Surrogate-model predictions for possibly hypothetical materials (not simulated directly)

MgSnAsP (I2₁2₁2₁) by ML-r2SCAN+rVV10 and r2SCAN => electron effective mass including polaronic renormalisation 0.132 m_e
Na₈SnP₄ (Fd3̄m) by ML-r2SCAN+rVV10 and r2SCAN => electron effective mass including polaronic renormalisation 0.224 m_e
LuBi₃Ta₁₂O₃₆ (Cm) by ML-r²SCAN => electron effective mass including polaronic renormalisation 4.7 m_e
LaAg₂O₄ (C2/c) by ML-r2SCAN+rVV10 and r2SCAN => electron effective mass including polaronic renormalisation 2.70 m_e
Ca6PdO8 (Fm-3m) by ML-r²SCAN => electron effective mass including polaronic renormalisation 1.31 m_e
CoGeSeS₂ (C2/m) by ML-r2SCAN+rVV10 and r2SCAN => electron effective mass including polaronic renormalisation 1.04 m_e
LaInS₃ (Pnma) by ML-r²SCAN => electron effective mass including polaronic renormalisation 0.88 m_e
Ba₃Nb₃CuSbPO₁₆ (P312) by ML-r²SCAN => electron effective mass including polaronic renormalisation 5.9 m_e